{"compound": "monoclinic Ba6PdTe5", "space_group": "P21", "method": "ML-r²SCAN+rVV10", "energy offset of the second conduction band from the first [eV]": 0.10}
{"compound": "trigonal strontium bromide iodide", "space_group": "P3m1", "method": "ML-r²SCAN+rVV10", "energy offset of the second conduction band from the first [eV]": 1.35}
{"compound": "Ba3GeO4", "space_group": "C2/m", "method": "ML-r²SCAN", "energy offset of the second conduction band from the first [eV]": 0.47}
{"compound": "monoclinic TiCuAgPb2S5", "space_group": "P21/c", "method": "ML-r²SCAN", "energy offset of the second conduction band from the first [eV]": 0.01}
{"compound": "monoclinic C12H14BiBr5As2", "space_group": "P21", "method": "ML-r²SCAN+rVV10", "energy offset of the second conduction band from the first [eV]": 0.01}
{"compound": "SrTaF7", "space_group": "P21/m", "method": "ML-r²SCAN", "energy offset of the second conduction band from the first [eV]": 0.01}
{"compound": "MgZn7O8", "space_group": "P3m1", "method": "ML-r²SCAN", "energy offset of the second conduction band from the first [eV]": 3.56}
{"compound": "Li3Mg2BiO6", "space_group": "C2/m", "method": "ML-r²SCAN", "energy offset of the second conduction band from the first [eV]": 3.92}
{"compound": "orthorhombic BaGa2Te2Se2", "space_group": "Cccm", "method": "ML-r²SCAN", "energy offset of the second conduction band from the first [eV]": 1.36}
{"compound": "tetragonal Na3Li3FeH8", "space_group": "I41/amd", "method": "ML-r²SCAN", "energy offset of the second conduction band from the first [eV]": 0.44}
{"compound": "Te(BF4)2", "space_group": "Fddd", "method": "ML-r²SCAN", "energy offset of the second conduction band from the first [eV]": 0.03}
{"compound": "monoclinic potassium persulfate", "space_group": "P21/c", "method": "ML-r²SCAN", "energy offset of the second conduction band from the first [eV]": 0.00}
{"compound": "monoclinic Ho2Si4CN6", "space_group": "P21/c", "method": "ML-r²SCAN", "energy offset of the second conduction band from the first [eV]": 0.02}
{"compound": "monoclinic Ba2AlGa3TeSe7", "space_group": "C2/m", "method": "ML-r²SCAN+rVV10", "energy offset of the second conduction band from the first [eV]": 0.49}
{"compound": "triclinic KAsSe2", "space_group": "P-1", "method": "ML-r²SCAN+rVV10", "energy offset of the second conduction band from the first [eV]": 0.15}
{"compound": "trigonal Li3LaSb2", "space_group": "P-3m1", "method": "ML-r²SCAN", "energy offset of the second conduction band from the first [eV]": 1.42}
{"compound": "monoclinic Cs2InBr3", "space_group": "C2/c", "method": "ML-r²SCAN+rVV10", "energy offset of the second conduction band from the first [eV]": 0.09}
{"compound": "C16H12Cl2TiN4O2", "space_group": "P-1", "method": "ML-r²SCAN+rVV10", "energy offset of the second conduction band from the first [eV]": 0.03}
{"compound": "Pb2CdO2BrCl", "space_group": "Cm", "method": "ML-r²SCAN+rVV10", "energy offset of the second conduction band from the first [eV]": 0.85}
{"compound": "hexagonal rubidium hexafluorotitanate", "space_group": "P63mc", "method": "ML-r²SCAN", "energy offset of the second conduction band from the first [eV]": 0.00}
{"compound": "monoclinic CoSb3S6", "space_group": "P21/m", "method": "ML-r²SCAN+rVV10", "energy offset of the second conduction band from the first [eV]": 0.03}
{"compound": "triclinic Ba4Bi3Sb2O7", "space_group": "P1", "method": "ML-r²SCAN+rVV10", "energy offset of the second conduction band from the first [eV]": 0.41}
{"compound": "orthorhombic Tl2Sr2O5", "space_group": "Pnma", "method": "ML-r²SCAN", "energy offset of the second conduction band from the first [eV]": 0.47}
{"compound": "orthorhombic Rb4Cu2BiTe", "space_group": "Amm2", "method": "ML-r²SCAN+rVV10", "energy offset of the second conduction band from the first [eV]": 0.33}
{"compound": "rhombohedral RaMg(SO4)2", "space_group": "R-3", "method": "ML-r²SCAN", "energy offset of the second conduction band from the first [eV]": 1.40}
{"compound": "SrPaO2N", "space_group": "I4/mcm", "method": "ML-r²SCAN", "energy offset of the second conduction band from the first [eV]": 0.09}
{"compound": "rhombohedral K2Hf3OH12", "space_group": "R-3m", "method": "ML-r²SCAN", "energy offset of the second conduction band from the first [eV]": 0.56}
{"compound": "triclinic Ca16CrSi7O32", "space_group": "P1", "method": "ML-r²SCAN", "energy offset of the second conduction band from the first [eV]": 0.94}
{"compound": "rhombohedral NaIn2Se3Br", "space_group": "R-3m", "method": "ML-r²SCAN", "energy offset of the second conduction band from the first [eV]": 0.38}
{"compound": "orthorhombic Cs2NaCaBr5", "space_group": "Cmc21", "method": "ML-r²SCAN+rVV10", "energy offset of the second conduction band from the first [eV]": 0.37}
{"compound": "monoclinic KZnInCl4", "space_group": "P21/m", "method": "ML-r²SCAN+rVV10", "energy offset of the second conduction band from the first [eV]": 0.20}
{"compound": "monoclinic SrZrGe2O7", "space_group": "P21/c", "method": "ML-r²SCAN+rVV10", "energy offset of the second conduction band from the first [eV]": 0.69}